Estimated by a model fitted to DFT

Crystal & Theory & Work of separation [J/m²] \\
\hline
Pm-3m TmMg(100) on Fm-3m Ni(111) & ML-r2SCAN+rVV10 & 3.63 \\
K$_{2}$PdCl$_{6}$(100) deposited on OsAl$_{2}$(001) & ML-r2SCAN+rVV10 & 1.52 \\